These calculated values have been blurred a little, so none is exact.

Turning to diffusion of the S(O)-V(O) complex in garnet Y3Al5O12 (Ia-3d, cubic, doubly positive), the approximate hybrid DFT (HSE06) maximum E_saddle among steps that move the dopant amounts to 1.0 eV.
We consider Te migration by the vacancy mechanism in GaAs (F-43m, zinc-blende, on As's site, paired with a vacancy of As, charge -2), for which the approximate hybrid DFT (HSE06) maximum E_saddle among steps that move the dopant is 3.23 eV.
Based on approximate hybrid DFT (HSE06), the maximum E_saddle among steps that move the dopant for diffusion of the O(Si)-V(Si) complex in 4H-SiC (P6_3mc, hexagonal, net charge 0, unpaired electrons: 2) (remark: In r2SCAN the search met a form with two or more host atoms on other elements' sites, 5.6 eV under the path's top; The r2SCAN search in 96 sites also met a path whose top is at only about 6.6 eV; If the spin changes on the way, to 0 unpaired electrons, the barrier in r2SCAN could be as low as 5.44 eV; If the spin changes on the way, to 0 unpaired electrons, the barrier in HSE06 could be as low as 5.82 eV, or lower if opposite spins part; In r2SCAN, in the smaller cell, this record's own spin lies at only 6.23 eV at the highest saddle of the path with 0 unpaired electrons) is estimated at 7.77 eV.
The value we adopt for the approximate DFT (r2SCAN) maximum E_saddle among steps that move the dopant of diffusion of the S(O)-V(O) complex in polar orthorhombic HfO2 (Pca2_1, orthorhombic, doubly positive) is 0.5 eV.
The approximate DFT (r2SCAN) value of the maximum E_saddle among steps that move the dopant for diffusion of the Pd(Co)-V(Co) complex in hcp Co (P6_3/mmc, hexagonal) is 0.8 eV.
Result for diffusion of the Pd(Nb)-V(Nb) complex in Nb, approximate DFT (r2SCAN) level, maximum E_saddle among steps that move the dopant: 1.3 eV.
[approximate DFT (r2SCAN)] The maximum E_saddle among steps that move the dopant for diffusion of the S(N)-V(N) complex in zinc-blende BN (F-43m, cubic, doubly positive) is about 5.3 eV.
When N migration by the vacancy mechanism in SnO (P4/nmm, tetragonal, on O's site, paired with a vacancy of O, charge +1) is treated with approximate hybrid DFT (HSE06), the maximum E_saddle among steps that move the dopant is 1.03 eV.
Evaluating the maximum E_saddle among steps that move the dopant for In migration by the vacancy mechanism in Sc2O3 (Ia-3, bixbyite, on Sc's site, paired with a vacancy of Sc, charge -3) with approximate DFT (r2SCAN) gives 2.2 eV.
